Estimated by a model fitted to DFT

ML-r²SCAN+rVV10 gives Na (110)/TiSi<sub>2</sub> (010) (C49 type) (remark: this method has passed no lab check, and failed one on pairs that react) a work of separation of 1.21 J/m². ML-r²SCAN+rVV10 gives Ce (111)/CuAl2-structured Ni<sub>2</sub>B (112) (remark: this method has passed no lab check, and failed one on pairs that react) a work of separation of 3.83 J/m². ML-r²SCAN+rVV10 predicts that Ti<sub>2</sub>AlC (0001)/NbRu (101) has a work of separation of 4.88 J/m². ML-r²SCAN+rVV10 predicts that Pb(001) on Ni2B(101) (CuAl2 structure) (remark: this method has passed no lab check, and failed one on pairs that react) has a work of separation of 2.23 J/m². ML-r²SCAN+rVV10 gives Er (10-10)/CaS (100) (remark: this method failed a lab check: work of separation) a work of separation of 0.92 J/m². ML-r²SCAN+rVV10 gives MoO<sub>3</sub> (100)/RbErS<sub>2</sub> (10-14) a work of separation of 0.47 J/m². ML-r²SCAN+rVV10 predicts that ScAl<sub>3</sub> (100)/PdAs<sub>2</sub> (110) has a work of separation of 2.37 J/m². ML-r²SCAN+rVV10 predicts that Cu (001)/Zr-terminated orthorhombic perovskite-structured SrZrO<sub>3</sub> (101) (remark: this method failed a lab check: a work of adhesion's change between two substrates) has a work of separation of 1.32 J/m². ML-r²SCAN+rVV10 predicts that F-43m ZnTe(110) on Pnma GdAlO3(100) has a work of separation of 0.4 J/m². ML-r²SCAN+rVV10 gives P63/mmc Ti2AlN(0001) on P63/mmc WS2(0001) (remark: this method failed a lab check: work of separation) a work of separation of 1.77 J/m². ML-r²SCAN+rVV10 gives BaNb<sub>4</sub>O<sub>6</sub> (001)/LuS (100) a work of separation of 1.74 J/m². ML-r²SCAN+rVV10 gives Pm-3m Ni3Si(111) on Pm-3m ScPd3(111) a work of separation of 3.61 J/m². ML-r²SCAN+rVV10 gives Fm-3m Li2Te(111) on R-3m Ba2NF(0001) a work of separation of 0.65 J/m². ML-r²SCAN+rVV10 predicts that I4/mmm MoSi2(110) on R-3m YOF(01-12) (remark: this method failed a lab check: work of separation) has a work of separation of 1.04 J/m². ML-r²SCAN+rVV10 predicts that Rb<sub>2</sub>Se (111)/InVO<sub>4</sub> (010) has a work of separation of 0.48 J/m². ML-r²SCAN+rVV10 predicts that Ca (111)/ScGe (010) has a work of separation of 1.2 J/m².